LiVAu6 (space group Fm-3m), (100) surface by ML-RPBE -> adsorption energy of O by RPBE 0.3 eV
Au2SnSeS2 (space group Cmc21, #36), (100) slab by an ML model of the study of adsorption in HSE06+D4 (starting from r2SCAN+rVV10's structures) -> adsorption energy of CO by HSE06+D4 -0.3 eV
Ba2Au4InGa3 (space group P-4m2), (001) surface by an ML model of the study of adsorption in HSE06 (starting from r2SCAN's structures) -> adsorption energy of H by HSE06 -0.1 eV
PdRh2Al2 (space group P4/nmm, #129), (111) slab by ML-RPBE -> adsorption energy of N by RPBE 0.2 eV
MgGeAsTe (space group I212121, #24), (121) slab by an ML model of the study of adsorption in HSE06 (starting from r2SCAN+rVV10's structures) -> adsorption energy of C by HSE06 3.9 eV
K2Mg6Pb3 (space group P-62m, #189), (10-10) slab by ML-RPBE -> adsorption energy of OH by RPBE -1.5 eV
Fe4Ni (space group Fmmm, #69), (001) slab by ML-RPBE -> adsorption energy of CO by RPBE -1.6 eV
Ni8Al2P (space group I4/mmm, #139), (101) slab by an ML model of the study of adsorption in HSE06+D4 (starting from r2SCAN's structures) -> adsorption energy of Cl by HSE06+D4 -1.9 eV
SrRh (space group Cmcm, #63), (010) slab by ML-RPBE -> adsorption energy of H by RPBE -0.6 eV
LaRu2S2 (space group Fddd, #70), (010) slab by ML-DFT-r2SCAN -> adsorption energy of F by r2SCAN -1.8 eV
Cr4C (space group Fdd2), (111) surface by ML-DFT-r2SCAN -> adsorption energy of F by r2SCAN -2.1 eV
V4GeC2S (space group P-6m2, #187), (11-20) slab by ML-BEEF-vdW, on RPBE's structures -> adsorption energy of CO by BEEF-vdW -1.5 eV
SrAl4O7 (space group C2/c), (10-1) surface by ML-DFT-r2SCAN -> adsorption energy of OH by r2SCAN 0.6 eV
Sc5IrPb3 (space group P63/mcm, #193), (10-10) slab by an ML model of the study of adsorption in HSE06 (starting from r2SCAN+rVV10's structures) -> adsorption energy of O by HSE06 -2.9 eV
Cu3Ga2 (space group P63/mmc, #194), (10-10) slab by ML-DFT-r2SCAN -> adsorption energy of CO by r2SCAN -0.7 eV
VFeAs2 (space group Pmc21, #26), (011) slab by ML-RPBE -> adsorption energy of S by RPBE -1.1 eV
Y2Zr3Ge4 (space group Pnma, #62), (210) slab by ML-DFT-r2SCAN -> adsorption energy of S by r2SCAN -3.4 eV
Mn2Al3 (space group P-3m1, #164), (01-11) slab by ML-RPBE -> adsorption energy of CO by RPBE -1.1 eV
Y2Ni4Mo3As2N3 (space group P4/n, #85), (001) slab by an ML model of the study of adsorption in HSE06 (starting from r2SCAN+rVV10's structures) -> adsorption energy of O by HSE06 -0.1 eV
CuCoGeS4 (space group Imma, #74), (211) slab by an ML model of the study of adsorption in HSE06+D4 (starting from r2SCAN's structures) -> adsorption energy of CO by HSE06+D4 -1.3 eV
Sr2PtGe (space group Amm2, #38), (110) slab by ML-RPBE -> adsorption energy of H by RPBE -0.5 eV
SrCu7F12 (space group Im-3), (110) surface by ML-DFT-r2SCAN -> adsorption energy of NH3 by r2SCAN -1.1 eV
Fe2Pt3Cu2 (space group Cmmm), (001) surface by ML-RPBE -> adsorption energy of COOH by RPBE -0.4 eV
Ce3Mn4Ti4 (space group Immm, #71), (001) slab by an ML model of the study of adsorption in HSE06+D4 (starting from r2SCAN+rVV10's structures) -> adsorption energy of CO by HSE06+D4 -3.3 eV
ordered Ta0.5Nb0.5N (space group Pmmn, #59), (101) slab by ML-RPBE -> adsorption energy of O by RPBE -2.2 eV
YAl(BO3)2 (space group P63/m, #176), (10-10) slab by an ML model of the study of adsorption in HSE06+D4 (starting from r2SCAN's structures) -> adsorption energy of CO by HSE06+D4 -0.3 eV
Ba7TiIn2Ni3O15 (space group Cc, #9), (310) slab by ML-DFT-r2SCAN -> adsorption energy of H by r2SCAN -1.0 eV
AlSiSe (space group I4/mmm, #139), (001) slab by ML-RPBE -> adsorption energy of N by RPBE 1.9 eV
AlSb (space group F-43m), (110) surface by an ML model of the study of adsorption in HSE06+D4 (starting from r2SCAN+rVV10's structures) -> adsorption energy of H by HSE06+D4 0.5 eV
Mo3Mn3Ge4 (space group Amm2, #38), (010) slab by ML-RPBE -> adsorption energy of OH by RPBE -0.5 eV
SrV2Si6 (space group Cmcm, #63), (010) slab by an ML model of the study of adsorption in HSE06 (starting from r2SCAN's structures) -> adsorption energy of Cl by HSE06 -1.9 eV
ZrHf2O6 (space group P42/mnm, #136), (110) slab by ML-RPBE -> adsorption energy of OH by RPBE 1.1 eV